| formula | symmetry | system | theory | remark | result |
|---|---|---|---|---|---|
| InGaAs (In fraction 0.5)/AlAsSb (Sb fraction 0.3125) heterojunction, (001) orientation, at the in-plane lattice constant of GaSb | - | - | ML-HSE06 with spin–orbit coupling | this method failed a lab check | valence band discontinuity ΔEv (positive if higher in In0.5Ga0.5As) 0.16 eV |
| ZrCu5 in contact with 4H-SiC(000-1) | - | - | ML-DFT-r2SCAN | - | specific interface energy γi 1.38 J m-2 |
| Ti3InBi11Pt3 | F222, #22 | - | ML-DFT-r2SCAN | - | estimated electronic band gap 0.00 eV |
| UAm6O12 | R-3, #148 | (11-20) surface | ML-DFT-r2SCAN | - | surface energy per unit area 1.02 J m-2 |
| amorphous S59Te22Al19 | - | - | ML-r2SCAN with HSE06's shift | a learned potential made the glass; this method failed a lab check | estimated optical band gap (Tauc) 1.05 eV |
| amorphous Sb19Si11Te63Se7 | - | - | ML-r2SCAN+D3 | a learned potential made the glass | formation energy -0.01 eV/atom |
| amorphous Ni71Si29 | - | - | ML-DFT-r2SCAN | a learned potential made the glass | formation energy -0.37 eV/atom |
| La17Se24 | P1, #1 | - | ML-r2SCAN+rVV10 | - | shear modulus 28.3 GPa |